These calculated values have been blurred a little, so none is exact.

The entry for germanium-vacancy-assisted migration of germanium-site tantalum in rutile GeO2 (#136, q = -3) records the approximate DFT-r2SCAN maximum saddle-point energy of jumps in which the solute moves as about 3.89 eV.
Approximate HSE06 (VASP, unrelaxed, k points: 4) | sample 4 of silicon contacted by amorphous Co0.50Si0.50 with the Si atom at site 3 of plane 1 (adjacent to 3 Co and 2 Si) replaced by B | energy change on segregation from the bulk | about -0.58 eV
The table lists the approximate HSE06 with spin–orbit coupling CBM of GaSb relative to In0.4375Al0.4375Ga0.125Sb for an In0.4375Al0.4375Ga0.125Sb/GaSb heterostructure, strained to GaSb (001) as -0.31 eV.
In this work, the (4+/3+) transition level below the conduction band for a fluorine atom occupying an oxygen lattice site adjacent to a nitrogen atom occupying an oxygen lattice site in alpha-Al2O3 (#167) (remark: F_O–N_O(+4) may not be converged; the host may rearrange around F_O–N_O(+4)) at the approximate DFT-HSE06 level is about 7.52 eV.
What does approximate DFT-r2SCAN give for the E_seg at the most stable site of tin in hexagonal close-packed cobalt at 700 K? -0.5 eV.
With exchange and correlation described by approximate DFT-HSE06, the CBM of In0.5Al0.5P relative to In0.5Ga0.5P for the interface of In0.5Al0.5P grown on (001) In0.5Ga0.5P is 0.43 eV.
At the approximate r²SCAN (Ansatz, unrelaxed) level, the electron SBH shift for Ga for Si in plane 3 (site 1, with 4 Si as neighbours) at a contact of amorphous Co0.50Si0.50 on Si, sample 3 is 0.4 eV.
We consider chlorine diffusing interstitially in rutile TiO2 (#136, q = +1), for which the approximate DFT-r2SCAN (1 -1 0) in-plane migration barrier (upper bound) is about 1.18 eV.
